Estimated by a model fitted to DFT

At the ML-HSE06 level, Ta on Hf's site next to interstitial vanadium (V, which isn't a vacancy) in monoclinic HfO2 in P21/c shows a pairing energy (Ta_Hf^• + vanadium_i^•• ⇌ (Ta_Hf-vanadium_i)^•••, positive means attraction) of -0.37 eV.
At the ML-HSE06 level, a defect pair of interstitial Cu and a P-on-Si substitution in quartz (silica) in P3221, trigonal shows a pairing energy (P_Si^• + Cu_i^• ⇌ (P_Si-Cu_i)^••, positive means attraction) of -1.29 eV.